Within ML-r2SCAN, hexagonal Pd₂Mg₃In in P6/mmm is found to have an energy of the lowest-lying plasmon of 10.8 eV. cubic MoFe₃C in Pm3̄m was studied in ML-r2SCAN, where its energy of the lowest-lying plasmon equals 13.3 eV. monoclinic LiCo₂Rh in Pm was studied in ML-r2SCAN, where its energy of the lowest-lying plasmon equals 9.8 eV. orthorhombic Zr₅Ir₆Zn in Immm was studied in ML-r2SCAN, where its energy of the lowest-lying plasmon equals 14.2 eV. Within ML-r2SCAN, tetragonal LaNbSn in I4/mmm is found to have an energy of the lowest-lying plasmon of 13.7 eV. Within ML-r2SCAN, tetragonal Zr₃Al₂ in I4/mmm is found to have an energy of the lowest-lying plasmon of 16.4 eV. Within ML-r2SCAN, tetragonal SmRh₂Si₂ in I4/mmm is found to have an energy of the lowest-lying plasmon of 16.2 eV. Within ML-r2SCAN+rVV10, monoclinic Mg₂ZnC₃ in P2/c is found to have an energy of the lowest-lying plasmon of 7.6 eV. Within ML-r2SCAN, monoclinic BaAg₃C₂ in C2/m is found to have an energy of the lowest-lying plasmon of 8.5 eV. orthorhombic Y₃Ag₃In₈ in Immm was studied in ML-r2SCAN, where its energy of the lowest-lying plasmon equals 11.8 eV. rhombohedral Sc₃TiNb₃O₈ in R3̄m was studied in ML-r2SCAN, where its energy of the lowest-lying plasmon equals 6.7 eV. Within ML-r2SCAN, orthorhombic La₃Ge₇B₄ in Immm is found to have an energy of the lowest-lying plasmon of 15.6 eV. cubic Ir₄Zn₃Al in Im3̄m was studied in ML-r2SCAN, where its energy of the lowest-lying plasmon equals 20.1 eV. orthorhombic Tb₂Ag₃Ge₄ in Cmce was studied in ML-r2SCAN, where its energy of the lowest-lying plasmon equals 14.3 eV. YPt4Ga2S in R-3m was studied in ML-r2SCAN, where its energy of the lowest-lying plasmon equals 15.6 eV. Within ML-r2SCAN, tetragonal CrAl₂Zn₂ in I4/mmm is found to have an energy of the lowest-lying plasmon of 15.4 eV.